Machine-learning estimates (not calculations).

With ML-hybrid DFT (HSE06), we obtain for monoclinic CsBi(CO$_{3}$)$_{2}$ (space group C2/c, #15) an estimated band gap of 5.51 eV. Calculations on YHS (space group P-6m2) with ML-DD-r²SCANH with spin-orbit coupling yield an estimated band gap of 2.74 eV. With ML-hybrid DFT (HSE06), we obtain for CsTi11Bi3 (space group P-3m1) an estimated band gap of 0.00 eV. Calculations on La2LiScO5 (space group Cmc21) with ML-hybrid DFT (HSE06) yield an estimated band gap of 4.78 eV.